SrYBe₄Si₄ (Cmmm, No. 65) was studied in ML-r2SCAN, where its interband imaginary permittivity ε″ at 5 eV equals 9.3.

IrAu5 (C2/m) was studied in ML-r2SCAN, where its interband imaginary permittivity ε″ at 5 eV equals 5.61.

Within ML-r2SCAN, Ir₂PdY₉ (P4/mmm, No. 123) is found to have an interband imaginary permittivity ε″ at 5 eV of 6.77.

Within ML-r2SCAN, Ba₄La₂Sn₉Ir₆ (Cm, No. 8) is found to have an interband imaginary permittivity ε″ at 5 eV of 7.84.

Dy₂FeAl₆ (Pbam, No. 55) was studied in ML-r2SCAN, where its interband imaginary permittivity ε″ at 5 eV equals 9.5.

PaGaSb (I4/mmm, No. 139) was studied in ML-r2SCAN, where its interband imaginary permittivity ε″ at 5 eV equals 12.1.

Within ML-r2SCAN, Sc₈Au₂La₃N₃ (P3̄m1, No. 164) is found to have an interband imaginary permittivity ε″ at 5 eV of 6.98.

Within ML-r2SCAN, Lu2SrSi (P21/m) is found to have an interband imaginary permittivity ε″ at 5 eV of 5.27.

Within ML-r2SCAN, SrNiSi (P6₃/mmc, No. 194) is found to have an interband imaginary permittivity ε″ at 5 eV of 4.58.

Within ML-r2SCAN+rVV10, SrCaAg2Sb2 (P-3m1) is found to have an interband imaginary permittivity ε″ at 5 eV of 6.41.

La2Pd3Ga4 (Cmce) was studied in ML-r2SCAN, where its interband imaginary permittivity ε″ at 5 eV equals 8.38.

Within ML-r2SCAN, Sr₂AgIn₃Ga₄ (P4/mmm, No. 123) is found to have an interband imaginary permittivity ε″ at 5 eV of 4.43.

Mn₆Nb₄Fe₂Pt₅ (P4/mmm, No. 123) was studied in ML-r2SCAN, where its interband imaginary permittivity ε″ at 5 eV equals 10.0.

Within ML-r2SCAN, VW₅Zn₆ (P312, No. 149) is found to have an interband imaginary permittivity ε″ at 5 eV of 12.7.

Within ML-r2SCAN, V₃W₅ (P4/mmm, No. 123) is found to have an interband imaginary permittivity ε″ at 5 eV of 21.3.

Within ML-r2SCAN+rVV10, Y5Te4O (I4/mmm) is found to have an interband imaginary permittivity ε″ at 5 eV of 8.48.